Surrogate-model predictions

Compound & Case & Functional & Energy barrier for diffusion (excluding formation) [eV] \\
\hline
SiC & vacancy-assisted In on C sites (with V_C) [-2], 4H & estimated r2SCAN & 4.27 \\